# Estimates from a network trained on simulations for real and hypothetical materials

Within ML-r2SCAN+rVV10 with HSE06 band edges, Ge on the As site (Ge(As)) in SiAs₂ (space group Pbam) (remark: further charges may be stable) is found to have a trap level Et − Ev (0/1−) of 0.46 eV. Within ML-r2SCAN with HSE06 band edges, a native N interstitial (Nᵢ) in PuAcN₂Br (space group P2₁/m) (remark: further charges may be stable) is found to have a trap level Et − Ev (0/1−) of 1.27 eV.